Output of a DFT surrogate for known or invented materials:

Calculations on CoCu3Au5 (I4mm) with ML-DFT (PBEsol) yield a resistivity at 300 K of 7 μΩ cm.